- MgBe2N2 [I4/mcm, #140]: ML-r²SCAN hole mass 1.34 mₑ
- MgSnAs2 [I-42d], As vacancy: ML-HSE06 (remark: further charges may be stable) E(+1/0) - E_VBM 0.50 eV
- C13H20BrNO4 [P-1, #2]: ML-r²SCAN average electron effective mass 9.9 mₑ
- ZnInAl3Sb4Se [R3m, #160], temperature: 300: ML-r²SCAN average lattice thermal conductivity κL at 300 K without isotope scattering (Boltzmann transport equation, r2SCAN) 10.5 W/(m K)
- Al5AsN4 [I-4, #82]: ML-HSE06 predicted electronic band gap 2.62 eV
- cubic double perovskite Sr2GaTaO6: ML-r²SCAN bulk modulus K 187 GPa
- Li5Mg2Zr3N7 [P42/mnm]: ML-r²SCAN ε∞ 6.18
- As46Se43Te8S3 glass: ML-r2SCAN+rVV10 (remark: a learned potential made the glass) elastic modulus 16.2 GPa
- 23.8B2O3–46.2SiO2–20P2O5–10Al2O3 glass (mol%): ML-r²SCAN (remark: a learned potential made the glass) static relative permittivity εr 4.04
- C7H7KO6Se [P-1, #2]: ML-r2SCAN+rVV10 formation energy from the elements -0.65 eV per atom
- CrRh3Zn2 [Cmmm, #65], (100) facet: ML-r²SCAN surface energy 2.00 J m⁻²
- Mg2ScWO6 [P-1, #2]: ML-HSE06 predicted electronic band gap 1.66 eV
- Ge56Te44 glass: ML-r2SCAN+rVV10 (remark: a learned potential made the glass) density ρ 5.49 g/cm^3
- orthorhombic chrome carbide (001)/tetragonal lanthanum copper oxysulfide (102): ML-r2SCAN+rVV10 with HSE06 band edges (remark: this method failed a lab check) φBn 1.28 eV
- La3In on Si(001), with segregated O: ML-r2SCAN with HSE06 band edges (remark: this method failed a lab check) φBn 0.17 eV
- TlCu(CO3)(SeO3) [P1, #1], (1-10) facet: ML-r2SCAN+U+rVV10 surface energy 0.33 J m⁻²
- 67.1ZrO2–17.6P2O5–8.2ZnO–7.1MgO glass (mol%): ML-r²SCAN (remark: a learned potential made the glass) static relative permittivity εr 14.2
- bismuth scandate/strontium hafnate heterostructure, strained to KTaO3 (001): an ML model of a dielectric-dependent hybrid + spin-orbit coupling (remark: this method failed a lab check) valence band step from the second layer to the first layer 1.28 eV
- La3ScSe6 [Cmc2_1, #36], (110) facet: ML-r2SCAN+rVV10 surface energy 0.62 J m⁻²
- 64GeO2–16.3Sc2O3–19.8SnO2 glass (mol%): ML-r2SCAN+rVV10 (remark: a learned potential made the glass) elastic modulus 91 GPa
- La2Ta21Bi15Mo14Pd9 [P1, #1]: ML-r²SCAN bulk modulus K 116 GPa
- amorphous Si79Ta13Y8 oxynitride with 30% N: ML-HSE06 (remark: a learned potential made the glass) predicted band gap including tail states 3.68 eV
- Co(Zr) alloy at 600 K: ML-r²SCAN Gibbs free energy of grain boundary segregation -0.99 eV
- Nb3In/β-Ga2O3(100): ML-r2SCAN with HSE06 band edges (remark: this method failed a lab check) φBn 0.34 eV
- Y4GdN5 [R-3m, #166]: ML-r²SCAN predicted electronic band gap 0.38 eV
- Zr [P6/mmm, #191], dilute limit of Pd doping: ML-r²SCAN solution enthalpy referenced to the pure solute element -0.56 eV
- Ca2YTaO6 [C2, #5]: ML-r2SCAN+U average electron effective mass 1.61 mₑ
- 2L-TaRhTe4: ML-r2SCAN+rVV10 (remark: this method failed a lab check) work of separation W_sep 0.356 J m⁻²
- MgSc4AlBO10 [Pnma, #62], (101) facet: ML-r²SCAN ionization potential (IP) 6.08 eV
- Sc2F [Pnma]: ML-HSE06 predicted electronic band gap 0.00 eV
- Al15InB3As3O24 [Pnma, #62]: ML-HSE06 ε∞ 3.32
- zirconium trisulfide monolayer supported on Ti2CCl2: ML-r2SCAN+rVV10 with HSE06 band edges (remark: this method failed a lab check) φBn 0.23 eV